Q: What does an ML model of the study of adsorption in HSE06 (starting from r2SCAN's structures) give for a Pt4Ga2As3Se3(001) slab [P21, No. 4]?
A: The ΔE_H* (HSE06) is -0.31 eV.

Q: What does ML-RPBE give for the (213) surface of CoPt2Al [I4/mmm]?
A: The E_ads(H) from RPBE is -0.33 eV.